Machine-learning estimates, not calculations

[estimated r²SCAN+rVV10] WTe2(001)/BaAu2O4(112) stack (remark: this method failed a lab check: work of separation): work of separation = 1.03 J/m2
[estimated r²SCAN+rVV10] Nb2C(201)/SrCO3(001) stack (remark: this method failed a lab check: work of separation): work of separation = 1.47 J/m2
[estimated r²SCAN+rVV10] hexagonal MoS2(0001)/MgRh2O4(100) stack: work of separation = 0.69 J/m2
[estimated r²SCAN+rVV10] Cmcm ScSi(010) on Pm-3m VIr3(100): work of separation = 4.78 J/m2
[estimated r²SCAN+rVV10] P4/mmm TaRu(101) on I4/mcm Hf2Si(001): work of separation = 4.24 J/m2
[estimated r²SCAN+rVV10] P63/mmc Zn(10-10) on Fm-3m Pd(111): work of separation = 4.12 J/m2
[estimated r²SCAN+rVV10] HfSi2(021)/hexagonal NbN(10-10) stack: work of separation = 1.79 J/m2
[estimated r²SCAN+rVV10] AgMg(110) on LaPO4(010) (monazite structure) (remark: this method failed a lab check: a work of adhesion's change between two substrates): work of separation = 0.57 J/m2
[estimated r²SCAN+rVV10] KI(100)/wurtzite CuI(10-10) stack: work of separation = 0.21 J/m2
[estimated r²SCAN+rVV10] V3B2(201)/Li3Sb(110) stack (remark: this method failed a lab check: work of separation): work of separation = 1.96 J/m2
[estimated r²SCAN+rVV10] Nb2B3(010)/cubic LaAlO3(110) stack (remark: this method failed a lab check: work of separation): work of separation = 2.11 J/m2
[estimated r²SCAN+rVV10] CaI2(0001)/KErS2(10-14) stack: work of separation = 0.22 J/m2
[estimated r²SCAN+rVV10] Pm-3m PrHg(111) on P-6m2 WC(10-10): work of separation = 2.88 J/m2
[estimated r²SCAN+rVV10] Pm-3m NdCd(110) on Fm-3m NdSe(100): work of separation = 1.29 J/m2
[estimated r²SCAN+rVV10] RbN3(001)/NaCl(100) stack: work of separation = 0.28 J/m2
[estimated r²SCAN+rVV10] Li2ZrF6(10-10)/Bi12GeO20(110) stack: work of separation = 0.4 J/m2